Formula & Symmetry & Functional & Energy offset of the second conduction band from the first [eV] \\
\hline
IrSbSe$_4$ & Pmn2$_1$, orthorhombic & ML-r2SCAN+rVV10 & 0.2 \\
ScSrTe$_4$Y & Pnma, orthorhombic & ML-DFT (r2SCAN) & 0.0 \\
Sr14H34N12O12S4 & P-1 & ML-r2SCAN+rVV10 & 0.8 \\
CsF$_7$K$_2$Si & P4/mbm, tetragonal & ML-r2SCAN+rVV10 & 1.3 \\